Properties predicted by machine learning for real and hypothetical materials (not calculations):

cubic RhPtZn2 (111) (Fm-3m, no. 225) by ML-r²SCAN => DFT-r2SCAN adsorption energy of atomic hydrogen -0.6 eV
monoclinic Y10Al3Ru2C5 (001) (C2/m, no. 12) by an ML model of the study of adsorption in HSE06+D4 (starting from r2SCAN's structures) => ΔE_ads of H (HSE06-D4) -1.1 eV
tetragonal Y3Mg2Ag (001) (P4/mmm, no. 123) by ML-RPBE => CO adsorption energy (RPBE) -2.7 eV
orthorhombic Zn2SnN3 (010) (Cmc21, no. 36) by ML-RPBE => OOH adsorption energy (RPBE) 3.7 eV
trigonal CuV4S8 (11-20) (P3m1, no. 156) by an ML model of the study of adsorption in HSE06+D4 (starting from r2SCAN's structures) => ΔE_ads of H (HSE06-D4) -0.6 eV
La6Mg23N (Fm-3m), (100) surface by ML-RPBE => carbon adsorption energy calculated with the RPBE functional 2.1 eV
tetragonal NdIr2Ga2 (103) (I4/mmm, no. 139) by an ML model of the study of adsorption in HSE06 (starting from r2SCAN's structures) => adsorption energy E_ads of OH calculated with the HSE06 hybrid functional -0.8 eV
rhombohedral Ba2Pd3In (01-15) (R-3m, no. 166) by ML-r²SCAN => r2SCAN-calculated adsorption energy E_ads for NH3 -0.7 eV
rhombohedral Sc4Pt3Au (10-11) (R-3m, no. 166) by ML-RPBE => hydrogen adsorption energy calculated with the RPBE functional -0.4 eV
CaLaCoCuGe2N2 (Pmm2), (111) surface by ML-RPBE => hydrogen adsorption energy calculated with the RPBE functional -0.6 eV
tetragonal Zr4RuPd (001) (P4/mmm, no. 123) by ML-r²SCAN => DFT-r2SCAN adsorption energy of atomic fluorine -2.5 eV
cubic B5Rh24 (211) (I-43m, no. 217) by ML-RPBE => hydrogen adsorption energy calculated with the RPBE functional -0.5 eV
triclinic Y4RuIr3 (1-21) (P-1, no. 2) by ML-r²SCAN => DFT-r2SCAN adsorption energy of atomic oxygen -2.3 eV
Hf5GaCoSnRu2 (R3m), (11-20) surface by ML-r²SCAN => DFT-r2SCAN adsorption energy of atomic hydrogen -1.1 eV
Mn2Al6Co10Ir13 (P4/nmm), (100) surface by ML-r²SCAN => r2SCAN-calculated adsorption energy E_ads for OH -0.8 eV
hexagonal Ti5CdB8 (0001) (P-6m2, no. 187) by ML-RPBE => CO adsorption energy (RPBE) -2.4 eV